Estimates, from a fitted model

For each compound: ML-estimated characteristic Debye temperature [kelvin]; ML-estimated maximum zone-centre phonon frequency [THz]
GeO | 380, 17
Hf3Ag | 226, 5.8
Er0.2Y0.8 | 216, 4.4
Bi2Pt2ZrCd | 191, 5.8
Gd1.2Dy0.8O3 | 379, 18
CuPdMg4La2 | 245, 7.6
TbGe2Ir3 | 314, 8.4
As0.2P0.8 | 290, 14
Ni2LuB2O | 420, 25
MoSnDy | 251, 7.0
Ta2Sm4K2H2O13 | 365, 43
MnGeB4 | 789, 27
Na0.18Ca0.82Cu3Ru4O12 | 517, 20
ZrGa2N4 (I4/mmm) | 553, 26
Pt2Fe | 290, 6.5
CaPSb | 289, 10